Machine-learning estimates, not calculations

| crystal | method | work of separation W_sep [J/m^2] |
|---|---|---|
| DyH₂(111) with a TmAu(111) overlayer | ML-estimated r²SCAN+rVV10 | 1.73 |
| Ti₆Ge₅(010) with a δ-NbN(100) overlayer | ML-estimated r²SCAN+rVV10 | 2.34 |
| I4/mmm Gd2BiO2(001) on P6/mmm TiB2(10-12) | ML-estimated r²SCAN+rVV10 | 2.72 |
| Ir(100) with a Hf₂S(101̄0) overlayer | ML-estimated r²SCAN+rVV10 | 4.55 |
| P-3m1 Sb2Te(0001) on P4/mmm TiAl(101) | ML-estimated r²SCAN+rVV10 | 1.29 |
| ScAl₃(111) with a Pt₃Te₄(0001) overlayer | ML-estimated r²SCAN+rVV10 | 1.08 |
| LaCu₂(0001) with an YbPd(111) overlayer | ML-estimated r²SCAN+rVV10 | 2.81 |
| P63/mmc ZrNi3(0001) on Im-3m W(110) | ML-estimated r²SCAN+rVV10 | 4.63 |